Estimated by a model fitted to DFT

When Re$_{i}$ migration in SiC [F$\bar{4}$3m] (3C, q = 0) is calculated with ML-estimated r²SCAN, the migration barrier is 1.83 eV.
We ran ML-estimated r²SCAN on Cr$_{i}$ migration in ZnO (q = +2) and found that its migration barrier is 0.8 eV.